Machine-learning estimates for possibly hypothetical materials (not first-principles results):

Calculations on amorphous As37N8Se19Te36 with an ML model of a learned potential yield a density of 4.91 g/cm3. Calculations on 87SiO2-13TiO2 glass (mol%) with an ML model of a learned potential yield a density of 2.26 g/cm3. With an ML model of a learned potential, we obtain for amorphous Ge18Se7Te75 a density of 5.30 g/cm3. With an ML model of a learned potential, we obtain for amorphous Si0.64Y0.24Al0.12O1.82 a density of 2.99 g/cm3. Calculations on amorphous Si0.65Mg0.32Sc0.03O1.665 with an ML model of a learned potential yield a density of 2.46 g/cm3. Calculations on amorphous Si0.57Ta0.24Al0.19O2.025 with an ML model of a learned potential yield a density of 3.43 g/cm3. With an ML model of a learned potential, we obtain for amorphous AlOxNy (O:N = 91:9) a density of 2.96 g/cm3. With an ML model of a learned potential, we obtain for amorphous Se78Al22 oxynitride with 17% N a density of 3.64 g/cm3.